Estimated by a model fitted to DFT

We ran surrogate r²SCAN+rVV10 on P21/m Ir4Si5(001) on P213 PtAl(111) and found that its work of separation W_sep is 3.88 J m-2.

We ran surrogate r²SCAN+rVV10 on NiB(111) on Al(111) and found that its work of separation W_sep is 2.59 J m-2.

We ran surrogate r²SCAN+rVV10 on TbZn(111) on KInTe2(100) (remark: this method failed a lab check: work of separation) and found that its work of separation W_sep is 1.82 J m-2.

We ran surrogate r²SCAN+rVV10 on PtGe(011) on Co2FeGa(111) and found that its work of separation W_sep is 3.3 J m-2.

When Pt3Si(110) on Ru(10-11) is calculated with surrogate r²SCAN+rVV10, the work of separation W_sep is 4.61 J m-2.

We ran surrogate r²SCAN+rVV10 on HfC(100) on Os(0001) and found that its work of separation W_sep is 3.57 J m-2.

We ran surrogate r²SCAN+rVV10 on R-3c NdAlO3(10-14) on C2/m AlNbO4(110) and found that its work of separation W_sep is 1.63 J m-2.

We ran surrogate r²SCAN+rVV10 on PrMg2(111) on MgSiAs2(100) (remark: this method failed a lab check: work of separation) and found that its work of separation W_sep is 2.13 J m-2.